Estimated by a model fitted to DFT

Pt$_{3}$Sn(111) deposited on O-terminated PtCoO$_{2}$(0001) (delafossite structure) | ML-estimated r2SCAN+rVV10 (remark: this method has passed no lab check, and failed one on pairs that react) | work of separation 2.72 J/m²
Pm-3m PdCu3(100) on Fd-3m Co3O4(100) | ML-estimated r2SCAN+rVV10 (remark: this method failed a lab check: work of separation) | work of separation 2.63 J/m²
cubic Ir(111) with a C15 YNi$_{2}$(100) overlayer | ML-estimated r2SCAN+rVV10 | work of separation 4.38 J/m²
rhombohedral AlF$_{3}$(10$\bar{1}$4) with an orthorhombic Ca$_{3}$GeO(121) overlayer | ML-estimated r2SCAN+rVV10 | work of separation 1.08 J/m²